YCd7Ga21Te8As22 (P1) by ML-r2SCAN → high-frequency dielectric constant 11.4
P21/c MoO2(100) on C2/m Hf2Te(001) by ML-r2SCAN+rVV10 (remark: this method failed a lab check) → work of separation 1.55 J/m²
trigonal PtCu2 (P-3m1), paired Pt-on-Cu and Cu-on-Pt antisites, charge: 0 by ML-r2SCAN+rVV10 → formation energy of a close antisite pair 0.70 eV
InS in bilayer form by ML-r2SCAN+rVV10 (remark: this method failed a lab check) → work of separation 0.244 J/m²
monoclinic W2CoTe3 (C2/m) by ML-r2SCAN → plasma energy 1.31 eV
crystalline TaZrN2/a-Al2O3 interface by ML-r2SCAN (remark: a learned potential made the glass) → unrelaxed W_sep 1.06 J/m²
Hf3Rh5/6H-SiC(0001) stack by ML-r2SCAN → energy per unit interface area 1.57 J/m²
VSi2/GaN(000-1) stack by ML-r2SCAN → energy per unit interface area 1.86 J/m²
(01-12) rhombohedral Rb2Nb6VCl18 surface (R-3), from the bulk band edges by ML-r2SCAN+U → VBM depth below vacuum 4.61 eV
monoclinic Al2InCu3BiAuS8 (C2/c) by ML-r2SCAN → effective mass of electrons 0.59 m0
Zn3SiSe5 (Pnma) by ML-rev-vdW-DF2 → enthalpy of formation -0.57 eV atom⁻¹
orthorhombic TaCu8PtRh2Au3 (C222) by ML-r2SCAN → plasma energy 3.67 eV
triclinic ordered Rb0.5Na0.5ZnGaF6 (P-1) by ML-r2SCAN → effective mass of electrons 0.54 m0
monolayer PtTe2/CuZn(110) by ML-r2SCAN+rVV10 → unrelaxed work of adhesion 0.96 J/m²
BeMoN2 (Pnnm), (100) surface by ML-r2SCAN → VBM depth below vacuum 3.23 eV
hexagonal Al5C3N (P63/mmc), substitutional Ti impurity at the Al site, growth conditions giving the lowest defect formation energy by ML-r2SCAN with HSE06 band edges (remark: further charges may be stable) → defect formation energy with E_F halfway between the VBM and CBM 0.67 eV
monoclinic Ba2PdWO6 (P21/m) by ML-DD-RSH-CAM with spin-orbit coupling → predicted energy gap 3.64 eV
tetragonal WIr4Pb (I4/mmm) by ML-r2SCAN → enthalpy of formation -0.14 eV atom⁻¹
amorphous Al36Sb35Ta21La8 oxide by ML-r2SCAN (remark: a learned potential made the glass) → predicted band gap including tail states 3.35 eV
orthorhombic Au2RuO5 (Amm2) by ML-r2SCAN → bulk modulus 79 GPa
monoclinic GeRuSe (P21/c) by ML-r2SCAN → high-frequency dielectric constant 20.5
Ba2ZnN2(101) [I4/mmm]/Sr3V2O8(0001) [R-3m] heterostructure by ML-r2SCAN+rVV10 with HSE06 band edges → VBO (Ba2ZnN2 relative to Sr3V2O8) 3.33 eV
P63/mmc Ti(10-10) on Fm-3m CaO(100), fit 2 by ML-r2SCAN+rVV10 with HSE06 band edges (remark: this method failed a lab check) → electron Schottky barrier 0.88 eV
NaAs2Te4 (P1), (010) surface by ML-r2SCAN+rVV10 → E_surf 0.26 J/m²